Task: estimate the ML-r²SCAN result for MgIrF6 (R-3).
Answer: electron effective mass 22 m_e

Q: What does ML-r²SCAN give for Ra2SrSi6O12N2 (P-3)?
A: The electron effective mass is 0.5 m_e.

Q: What does ML-r²SCAN give for triclinic K2Mo4O13?
A: The electron effective mass is 11 m_e.

Task: estimate the ML-r²SCAN+rVV10 result for Fr3NaPt2Sb4 (Amm2).
Answer: electron effective mass 0.6 m_e